All results below come from a machine-learned surrogate that estimates what the named method would give; none is a calculation or measurement. Some random noise has been added.

Modelling N at a site normally held by Si located at the Si(001)/TaGe2 (CrSi2 type) boundary (remark: an idealized interface) with ML-estimated r2SCAN, one finds that the segregation energy (final minus initial energy as the dopant leaves the semiconductor interior for the best interface site) is about -2.3 eV.
Note that the ML-estimated r2SCAN segregation energy (negative when the best interface site is more stable than a site inside the semiconductor) for a substitutional Se atom at the plane of contact between RhSi (FeSi type) and Si(001) (remark: an idealized interface) is about -2.5 eV.
Method: ML-estimated r2SCAN; property: segregation energy (negative when the best interface site is more stable than a site inside the semiconductor); structure: an extra Cr atom between lattice sites at the interface that SiGe(110) forms with TiNi (remark: an idealized interface); value: -2.6 eV.
The predicted segregation energy for an interstitial H atom at an interface site in the Er/Si(001) stack (remark: an idealized interface), using ML-estimated r2SCAN, is about -2.2 eV.
For a single N interstitial at an interface site in the TiNi2Ga (relaxed from COD 1522461)/Si(111) stack (remark: an idealized interface), the ML-estimated r2SCAN segregation energy (final minus initial energy as the dopant leaves the semiconductor interior for the best interface site) is -0.5 eV.
Note that the ML-estimated r2SCAN segregation energy (dopant energy at the best interface site minus that inside the semiconductor) for one Bi atom in place of a host Si atom placed at the amorphous Al0.9Mg0.1O1.45-on-SiGe(001) interface (remark: an idealized interface; a learned potential made the glass) is -0.7 eV.
In this work, the bulk-to-interface transfer energy (dopant energy at the best interface site minus that in the semiconductor) for a single Sb atom replacing Si sitting between the Cr3Si film and the Si(001) surface (remark: an idealized interface) at the ML-estimated r2SCAN level is about -0.7 eV.
